crystal & space group & system & theory & energy to exchange two nearby atoms [eV] \\
\hline
sodium vanadium sulfide NaVS2 & C2/m, monoclinic & paired V-on-Na and Na-on-V antisites, charge: 0 & ML-DFT (r2SCAN) & 1.54 \\